Estimated by a model fitted to DFT

Task: estimate the ML-HSE06 result for P_{i} diffusion in CdTe (cadmium telluride) (-1 charge state).
Answer: migration barrier 0.76 eV

Q: What does ML-predicted r2SCAN give for I_{i} diffusion in diamond-cubic carbon (+1 charge state)?
A: The migration barrier is 6.17 eV.

Task: estimate the ML-r2SCAN result for N_{i} diffusion in zircon-type ZrSiO4 (-1 charge state).
Answer: migration barrier 1.33 eV

Task: estimate the surrogate r2SCAN result for silicon-vacancy-assisted migration of silicon-site molybdenum in 4H-silicon carbide (-1 charge state).
Answer: migration barrier 4.05 eV

Q: What does ML-estimated r2SCAN give for Br_{i} diffusion in zinc-blende ZnS (+1 charge state)?
A: The migration barrier is 0.58 eV.

Task: estimate the estimated r2SCAN result for Ni_{i} diffusion in fluorite-type calcium fluoride (+1 charge state).
Answer: migration barrier 1.81 eV

Task: estimate the ML-estimated r2SCAN result for nitrogen-vacancy-assisted migration of nitrogen-site sulfur in orthorhombic disilicon dinitride oxide (neutral).
Answer: migration barrier 4.71 eV

Q: What does estimated r2SCAN give for S_{i} diffusion in GaP (gallium phosphide) (neutral)?
A: The migration barrier is 1.01 eV.

Task: estimate the ML-predicted r2SCAN result for Mn_{i} diffusion in rhombohedral yttrium oxyfluoride (+2 charge state).
Answer: migration barrier 2.04 eV

Q: What does ML-r2SCAN give for He_{i} diffusion in ZnTe (zinc telluride) (neutral)?
A: The migration barrier is 0.62 eV.

Q: What does ML-estimated r2SCAN give for W_{i} diffusion in GaN (gallium nitride) (neutral)?
A: The migration barrier is 1.52 eV.

Q: What does surrogate HSE06 give for P migration by the interstitial mechanism in WSe2 (P63/mmc) (bulk 2H, charge -1)?
A: The migration barrier is 1.23 eV.

Task: estimate the ML-estimated HSE06 result for Nb_{i} diffusion in ordered zinc-blende In0.5Ga0.5As (+1 charge state).
Answer: migration barrier 0.95 eV

Q: What does ML-estimated r2SCAN give for silicon-vacancy-assisted migration of silicon-site lutetium in Si (silicon) (-1 charge state)?
A: The migration barrier is 2.47 eV.

Task: estimate the ML-estimated r2SCAN result for N_{i} diffusion in corundum alumina (+1 charge state).
Answer: migration barrier 2.58 eV

Q: What does estimated r2SCAN give for Ta_{i} diffusion in AlN (aluminum nitride) (+5 charge state)?
A: The migration barrier is 2.27 eV.